Surrogate-model predictions

Pbcn FeAl3Si2(110) on R-3m RbYS2(10-14) by ML-predicted r²SCAN+rVV10 (remark: this method failed a lab check: work of separation) → interface separation energy 0.8 J/m²